Please note that all values here are machine-learned estimates of the indicated method's results, not actual calculations or measurements. Some random noise has been added.

At the ML-predicted DFT (r2SCAN) level, the interfacial work of separation (both surfaces relaxed, impurity retained by the one that binds it more strongly) for a layer of Sb(0001) on a substrate of Mo-terminated Mo3Si(001) with oxygen at a coverage of 1.50 ML sandwiched between them (remark: not checked against measurements) is 0.1 J m⁻².
Evaluating the total cluster binding energy for the PC3V complex in silicon-I (remark: all defects neutral) with ML-predicted hybrid DFT (HSE06) gives 3.17 eV.
If ML-predicted hybrid DFT (HSE06) is used for Ni on Zn's site next to vanadium on Zn's site in ZnTe (F-43m), the resulting E$_{bind}$ (neutral pair from neutral constituents, energy released on pairing) is 1.0 eV.
Q: What is the ML-predicted hybrid DFT (HSE06) E_bind (neutral pair from neutral constituents, energy released on pairing) for Na_{Ge}-C_{i} in zinc blende SiGe (alloy with ordered site occupancy)? A: 3.5 eV.
ML-predicted hybrid DFT (HSE06) binding energy (neutral pair from neutral constituents, positive if bound) for Ga on Si's site next to interstitial Mn in zinc-blende SiGe (F-43m, an ordered alloy): 1.39 eV.
Q: What is the ML-predicted r2SCAN+rVV10 interfacial work of separation (both surfaces relaxed, impurity retained by the one that binds it more strongly) for an interface holding hydrogen at an areal density of 6.1 nm^-2 between Pd(001) and W2C(111) (remark: this method has passed no lab check, and failed one on pairs that react)? A: about 3.5 J m⁻².
Note that the ML-predicted DFT (r2SCAN) interface segregation energy for substitutional carbon sitting between the Tm film and the SiGe(001) surface (remark: an idealized interface) is -0.9 eV.
